Estimates, from a fitted model

Columns: ML-estimated atomic volume [Å³/atom]; ML-estimated rigidity modulus [GPa]; ML-estimated Debye temperature θ_D [K]
Ba2NiS3: 25.6 24.4 259
NaSrPS4: 24.0 15.2 265
CoSb₂H₂F₁₄: 13.30 12.7 250
PtFe₆HfC₆: 10.09 89 452
AuZrY: 23.2 32.9 211
CuPH₅Ru₂O₃: 9.62 28.9 353
SbCaClO₂: 18.54 22.3 271
Sc₂Sb₂Pb₃O₁₁: 13.34 65 384